formula & symmetry & case & theory & VBM depth below vacuum [eV] \\
\hline
Ca2GaTaO6 & P21/c & (11-1) surface, from the bulk band edges & ML-HSE & 6.98 \\
BaIn$_{2}$O$_{4}$ (101) & No. 88 & from the bulk band edges & ML-r²SCAN & 4.80 \\
Na$_{3}$Al(HVO$_{4}$)(VO$_{4}$)(OH) & No. 12 & (100) facet, from the bulk band edges & ML-HSE & 7.22 \\
TiFe$_{2}$AsO$_{6}$ (121) & No. 62 & from the bulk band edges & ML-r2SCAN+U & 5.44 \\
FeLa$_{2}$O$_{4}$ (01$\bar{2}$) & No. 2 & from the bulk band edges & ML-r2SCAN+U & 4.07 \\
Cu3BiOsO7 & P-1 & (001) surface, from the bulk band edges & ML-HSE & 5.41 \\
ordered Mg$_{0.2}$Cd$_{0.8}$S (121) & No. 82 & from the bulk band edges & ML-HSE & 6.84 \\
Gd$_{4}$Ta$_{9}$Sb$_{3}$O$_{36}$ (133) & No. 42 & from the bulk band edges & ML-HSE & 8.38 \\
Zn2Ge2Sb3As & P213 & (111) surface, from the bulk band edges & ML-r2SCAN+rVV10 & 4.60 \\
BaTa$_{2}$S$_{4}$ (011) & No. 57 & from the bulk band edges & ML-r2SCAN+rVV10 & 3.61 \\
Cs$_{2}$VSe$_{3}$ (010) & No. 12 & from the bulk band edges & ML-HSE & 4.30 \\
RbH2PO4 & P21/m & (110) surface, from the bulk band edges & ML-r²SCAN & 6.90 \\
CaS & Fm-3m & (100) surface, from the bulk band edges & ML-r2SCAN+rVV10 & 5.10 \\
C$_{22}$H$_{16}$O (001) & No. 2 & from the bulk band edges & ML-r²SCAN & 4.93 \\
C$_{2}$H$_{4}$O$_{6}$As$_{2}$Sc$_{2}$ (010) & No. 14 & from the bulk band edges & ML-r2SCAN+rVV10 & 6.36 \\
Hf3Pb2S8 & C2/m & (10-1) surface, from the bulk band edges & ML-HSE & 5.87 \\
SrSb2F12 & P-1 & (001) surface, from the bulk band edges & ML-HSE & 12.06 \\
AlGeTe$_{3}$ (3$\bar{2}$$\bar{1}$2) & No. 148 & from the bulk band edges & ML-r2SCAN+rVV10 & 5.54 \\
BiSbS3 & Pnma & (001) surface, from the bulk band edges & ML-HSE & 6.13 \\
niobium tetrabromide (20$\bar{1}$) & No. 12 & from the bulk band edges & ML-r2SCAN+rVV10 & 6.30 \\
Be$_{2}$SrSnSe$_{4}$ (111) & No. 10 & from the bulk band edges & ML-HSE & 4.36 \\
Mg$_{2}$InTaN$_{4}$ (010) & No. 31 & from the bulk band edges & ML-HSE & 5.80 \\
InAl$_{15}$C$_{8}$S$_{8}$ (010) & No. 5 & from the bulk band edges & ML-HSE & 6.17 \\
Li$_{2}$AgP$_{2}$O$_{7}$ (100) & No. 15 & from the bulk band edges & ML-r2SCAN+U & 6.73 \\